Approximate values from a learned model (not simulated directly):

We ran ML-HSE06 on the (010) facet of monoclinic Ga2Mo4O15 (P2_1/c) (from the bulk band edges) and found that its ionization energy is 10.5 eV.